Surrogate-model predictions

## Ta(110)/wurtzite-type AlN(101̄0) interface
ML-predicted r²SCAN+rVV10 results
remark: this method failed its lab check
work of separation: 3.19 J/m²

## FeGa₃(001) on top of AuBr(001)
ML-predicted r²SCAN+rVV10 results
work of separation: 0.46 J/m²

## P42/mnm RuO2(110) on Pm-3m CsBr(110)
ML-predicted r²SCAN+rVV10 results
remark: this method failed a lab check: work of separation
work of separation: 0.59 J/m²

## Cu₂SnTe₃(010) on top of Ta₂B(211)
ML-predicted r²SCAN+rVV10 results
work of separation: 2.3 J/m²

## Fe₂B(101) on top of LaNbO₄(110)
ML-predicted r²SCAN+rVV10 results
remark: this method failed a lab check: work of separation
work of separation: 1.07 J/m²

## CsS(010) on top of MoSe₂(0001)
ML-predicted r²SCAN+rVV10 results
work of separation: 0.25 J/m²

## YPd₃(110) on top of Ba₂BiSbO₆(011̄2)
ML-predicted r²SCAN+rVV10 results
remark: this method failed a lab check: work of separation
work of separation: 1.66 J/m²

## TiTe₂(0001) on top of Ba₃V₂O₈(0001)
ML-predicted r²SCAN+rVV10 results
remark: this method failed a lab check: work of separation
work of separation: 0.26 J/m²

## Fm-3m PbTe(100) on I4/mmm Rb2CaH4(001)
ML-predicted r²SCAN+rVV10 results
work of separation: 0.34 J/m²

## rhombohedral LaAlO₃(101̄4) on top of BiFeO₃(112̄0)
ML-predicted r²SCAN+rVV10 results
work of separation: 3.2 J/m²

## Ag₃PO₄(110) on top of InP(110)
ML-predicted r²SCAN+rVV10 results
work of separation: 1.17 J/m²

## Pt₃Te₄(0001) on top of Nb₂GaC(0001)
ML-predicted r²SCAN+rVV10 results
work of separation: 2.46 J/m²

## Ag(111) on Ti-ended CaTiO3(010) (orthorhombic perovskite structure)
ML-predicted r²SCAN+rVV10 results
remark: this method failed a lab check: a work of adhesion's change between two substrates
work of separation: 0.8 J/m²

## Ti₆O(101̄0) on top of MnIr(101)
ML-predicted r²SCAN+rVV10 results
work of separation: 4.24 J/m²

## P4/mmm CuAu(001) on R-3c NdAlO3(11-20)
ML-predicted r²SCAN+rVV10 results
remark: this method failed a lab check: work of separation
work of separation: 1.35 J/m²

## Zr₃Si(100) on top of Nb₃Sn(100)
ML-predicted r²SCAN+rVV10 results
work of separation: 4.05 J/m²

## Pm-3m RuAl(110) on P6222 TaGe2(10-10)
ML-predicted r²SCAN+rVV10 results
work of separation: 3.46 J/m²

## NbP(103) on top of Ca₂Ge(001)
ML-predicted r²SCAN+rVV10 results
remark: this method failed a lab check: work of separation
work of separation: 1.88 J/m²

## Tc(0001) on top of δ-NbN(100)
ML-predicted r²SCAN+rVV10 results
work of separation: 3.33 J/m²

## Th(111) on top of hexagonal NbN(101̄0)
ML-predicted r²SCAN+rVV10 results
work of separation: 3.42 J/m²

## I4/m Ti4O5(100) on P63/mcm Zr5Si3(0001)
ML-predicted r²SCAN+rVV10 results
work of separation: 2.76 J/m²

## R-3m CaCN2(11-20) on P-4m2 AlGaAs2(100) [zincblende (110)]
ML-predicted r²SCAN+rVV10 results
work of separation: 1.17 J/m²

## Bi₂Ir₂O₇(110) on top of TiO₂(101) (I4₁/amd)
ML-predicted r²SCAN+rVV10 results
remark: this method failed a lab check: work of separation
work of separation: 1.41 J/m²

## Im-3m Cr(110) on Pm-3m LaPd3(100)
ML-predicted r²SCAN+rVV10 results
work of separation: 3.9 J/m²